crystal; theory; remark; work of adhesion (lesser of the work of separation and twice the metal surface energy) [J/m^2]
Sr(001) deposited on rock salt-type ZrN(110); ML-r2SCAN+rVV10; this method failed a lab check; 0.8